Estimates, from a fitted model

# ML-estimated highest Γ-point phonon frequency [cm⁻¹]; ML-estimated melting point [K]; ML-estimated linear thermal expansivity [10⁻⁶ K⁻¹]; ML-estimated bulk modulus [GPa]; ML-estimated total thermal conductivity [W/(m K)]
Sr4Ti3PtO12: 790, 1935, 10.2, 160, 2.82
Ba2SrTeO6: 745, 2292, 10.4, 110, 1.75
SrFe2P2O9: 1159, 1418, 8.1, 80, 3.31
Zn3Sn2Te6: 196, 952, 10.8, 30, 1.47
LiPtC2: 1925, 1268, 14.5, 80, 16.0
KSeCNb: 881, 1553, 15.7, 65, 6.7
H2C3Cl2N2: 3544, 370, 29.7, 10, 3.28
DyNbS4: 419, 1605, 10.4, 80, 1.64
La3HfBCl3: 515, 1516, 13.0, 61, 6.7
SnCr4S7: 384, 1438, 9.9, 65, 1.90
NiH2SeO5: 2303, 843, 16.9, 54, 3.06
TaCu3P4O12: 1206, 1068, 11.3, 43, 1.86
Rb4Mn2O5: 651, 1195, 20.4, 45, 1.52
SbS0.1P0.9O4: 1151, 909, 13.9, 41, 2.39
Sr2Fe0.43Ni0.57TeO6: 757, 1756, 10.8, 140, 2.68
BaCuS2O8: 1287, 1118, 12.6, 49, 2.21
YbAl6: 360, 1217, 16.1, 76, 29.5
Ga1.091In1.708Sr0.2O4: 706, 1873, 8.9, 170, 4.55
Pr2PtI4: 176, 1165, 22.9, 27, 0.491
cadmium peroxide: 840, 1272, 11.5, 130, 5.7
Dy4Er2Zr2O13: 761, 2580, 8.8, 150, 1.62
CuCs2Zr: 235, 572, 33.5, 8, 5.6
Y0.99La0.01Ta0.994P0.006O4: 827, 2260, 9.2, 170, 3.15
Be2H12O11P2: 3228, 536, 26.5, 23, 1.51
Cu3Te4: 198, 808, 14.8, 45, 8.4
ScNiBO4: 1273, 1883, 8.4, 170, 6.1
HfGeSe4: 283, 1279, 11.1, 40, 1.23
CoH2Se2 (P-3m1, No. 164): 2121, 758, 18.6, 24, 3.88
Al6O5 (C2/m, No. 12): 677, 1773, 9.1, 150, 8.6
LaGa3(SbO3)4: 788, 1236, 9.0, 65, 1.70
Ca5Se3S3O20: 1122, 1194, 15.7, 53, 2.40
Pb2IrS5: 382, 1103, 12.7, 45, 1.65